Crystal  Space group  Method  States at the Fermi level [per eV per atom]
Sr8Sc3Al4Au6  P2/m  ML-r²SCAN  0.620
Mg3CuGa2  Ibam  ML-r²SCAN  0.341